These calculated values have been blurred a little, so none is exact.

With approximate r²SCAN, the migration energy in the (0 0 1) plane for Zn migration by the vacancy mechanism in Co (P63/mmc, hcp, on Co's site, paired with a vacancy of Co) is 0.6 eV.
If you need the metastable E<sub>CBM</sub> - E(0/−1) for Cu in an interstitial position in sapphire (Al<sub>2</sub>O<sub>3</sub>) (remark: the host may rearrange around Cu_i(-1)), approximate HSE gives about 1.1 eV.
The approximate r2SCAN+rVV10 with HSE06 band edges number for the valence band offset of Co<sub>3</sub>O<sub>4</sub> with respect to ZnGa<sub>2</sub>O<sub>4</sub> of a film of spinel Co<sub>3</sub>O<sub>4</sub>(100) on cubic ZnGa<sub>2</sub>O<sub>4</sub>(100) is about 1.31 eV.
For a Ga-for-Hf substitution in ZrHfO<sub>4</sub> (Pc, ordered mixed crystal), we find the approximate HSE E(0/−1) - E<sub>VBM</sub> to be 0.7 eV.
What does approximate HSE06+SOC give for the E<sub>seg</sub> (bulk → site) of silicon contacted by amorphous Zr<sub>0.50</sub>Si<sub>0.50</sub> (sample 2) with Sn in place of Si at site 1 of plane 4 (4 neighboring Si atoms)? 0.3 eV.
In approximate r2SCAN (Ansatz, unrelaxed, k points: 2), the electron barrier height shift associated with silicon contacted by amorphous Ti<sub>0.50</sub>Si<sub>0.50</sub> (sample 26) with As in place of Si at site 4 of plane 4 (4 neighboring Si atoms) is -0.4 eV.
With exchange and correlation described by approximate r2SCAN+rVV10 with HSE06 band edges, the conduction band offset of SrZrO<sub>3</sub> with respect to Mg<sub>2</sub>NF for a film of cubic SrZrO<sub>3</sub>(100) on L-Mg<sub>2</sub>NF(001) is about 0.5 eV.
If you need the electron barrier height shift for substitutional Ga on Si site 7 (7 Ti and 3 Si neighbors) in the film of the amorphous Ti<sub>0.50</sub>Si<sub>0.50</sub>/Si contact (sample 6), approximate HSE06+SOC gives about 0.02 eV.
In approximate r2SCAN+rVV10 with HSE06 band edges, the valence band offset of ZrS<sub>2</sub> with respect to WSeS associated with the WSeS/ZrS<sub>2</sub> vdW heterojunction (remark: this method failed a lab check: barrier for holes) is -0.97 eV.
The entry for migration of the Mn<sub>Ni</sub>–V<sub>Ni</sub> pair in fcc Ni (Fm-3m) records the approximate r²SCAN barrier to long-range migration in three dimensions as about 1.1 eV.
Within approximate r2SCAN (VASP, relaxed), the electron barrier height shift for the In_Si defect coordinated to 2 Ge and 2 Si at site 1 in plane 3 of Si<sub>0.5</sub>Ge<sub>0.5</sub>/a-Ti<sub>0.50</sub>(Si,Ge)0.50 junction sample 10 comes to about 0.45 eV.
Density functional theory with approximate r²SCAN puts the impurity energy in bulk Si<sub>0.5</sub>Ge<sub>0.5</sub> relative to bulk silicon for substitutional Bi on Ge or Si sites at the Si<sub>0.5</sub>Ge<sub>0.5</sub>/Si(110) interface (1.19 × 10¹⁴ atoms per square centimeter) (remark: the alloy is an ordered stand-in) at -0.06 eV.
Density functional theory with approximate r²SCAN puts the shift of the VBO and CBO (In<sub>0.5</sub>Ga<sub>0.5</sub>As − InP) for a substitutional Bi impurity (As or P site) at the In<sub>0.5</sub>Ga<sub>0.5</sub>As/InP(001) interface (1.43 × 10¹⁴ atoms per square centimeter) at about 0.00 eV.
In this work, the strongest segregation energy for Ti in the Ni matrix (T = 900 K) at the approximate r²SCAN level is -0.5 eV.
The approximate HSE result for the pair binding energy (positive means attraction) for Fermi level at the host's own trapped hole's level of F on O's site next to N on O's site in alpha-quartz GeO2 (P3121) (remark: the host may rearrange around F_O–N_O(+3); F_O–N_O(+3) may not be converged; the host may rearrange around N_O(+2)) is -0.95 eV.
For Mg on Hf's site next to Sr on Hf's site in monoclinic HfO2 (P21/c) (remark: the host may rearrange around Mg_Hf–Sr_Hf(0); the host may rearrange around Sr_Hf(0)), the approximate r²SCAN pair binding energy (positive means attraction) for Mg<sub>Hf</sub><sup>0</sup> + Sr<sub>Hf</sub><sup>0</sup> ⇌ (Mg<sub>Hf</sub>–Sr<sub>Hf</sub>)<sup>0</sup> is about 1.25 eV.
